Values estimated by a neural network for real and hypothetical materials:

Task: estimate the ML-r2SCAN with HSE06's shift result for amorphous Ti16.8Ge9P6.5O67.7 (remark: a learned potential made the glass; this method failed a lab check).
Answer: estimated band gap energy by the Tauc method 4.34 eV

Q: What does ML-r²SCAN give for NaAuF6 in R-3m?
A: The m_e* is 4.0 m0.

Task: estimate the ML-r²SCAN result for Y2P4O13 in C2221 (remark: without LO-TO splitting).
Answer: ω_max(Γ) 1282 cm^-1

Q: What does ML-r2SCAN, over all directions give for Ba5Mg6Zn4Te15 in P-1?
A: The m_e* is 0.56 m0.

Q: What does ML-r2SCAN+rVV10 give for bilayer Li2Hf(OH)6 (remark: this method failed a lab check)?
A: The energy per unit area required to separate the layers is 0.504 J m-2.

Task: estimate the ML-HSE result for Si-Al-Ta-O-N glass (cation ratio Si:Al:Ta = 85:8:7, N/(N+O) = 0.09) (remark: a learned potential made the glass).
Answer: estimated band gap E_g including band-tail states 4.46 eV

Task: estimate the ML-r2SCAN+rVV10 result for monoclinic Eu3 Gd6 Nb2 Si1 Te16 in P2_1.
Answer: m_e* 2.19 m0

Q: What does ML-r²SCAN give for orthorhombic C4 Mg1 Ta3 in Pmc2_1?
A: The plasma frequency is 3.80 eV.

Q: What does ML-r²SCAN give for amorphous cobalt-nickel-boron (74 at.% Co, 9 at.% Ni and 17 at.% B) (remark: a learned potential made the glass)?
A: The dens. is 8.49 g/cm³.

Q: What does ML-r²SCAN give for monoclinic Ca1 La2 O7 Si1 Sr1 in P2_1?
A: The effective mass of a hole (m*_h) is 4.0 m0.

Task: estimate the ML-r²SCAN result for orthorhombic Al1 Au1 La2 in Amm2.
Answer: estimated bandgap energy 0.00 eV

Q: What does ML-GGA-PBEsol give for orthorhombic Ga1 Te2 Y3 in Immm?
A: The ρ(300 K) is 32.5 uOhm cm.

Q: What does ML-HSE06, on the structure from r2SCAN+rVV10 give for CaAl2As2 in C2/m?
A: The optical dielectric constant ε_∞ calculated with HSE06 is 9.6.

Task: estimate the ML-r²SCAN result for the (103) face of tetragonal Ni1 Pd2 in I4/mmm.
Answer: surface energy σ 1.63 J m-2

Task: estimate the ML-r2SCAN and r2SCAN+rVV10 result for monoclinic Ag2 S1 Se2 Te1 in Cc.
Answer: ε_s 19.0

Task: estimate the ML-r²SCAN result for orthorhombic In4 Pd1 Yb1 in Cmcm.
Answer: estimated bandgap energy 0.00 eV